Machine-learning estimates, not calculations

Within ML-r²SCAN+rVV10, Cu3Al(001) [Pmmn] on a La2O2S(0001) [P-3m1] substrate (remark: this method failed a lab check: work of separation) is found to have a work of separation (WoS) of 0.94 J/m².
Ag(110) [Fm-3m] on a Ta2Se(001) [P4/nmm] substrate was studied in ML-r²SCAN+rVV10, where its work of separation (WoS) equals 0.88 J/m².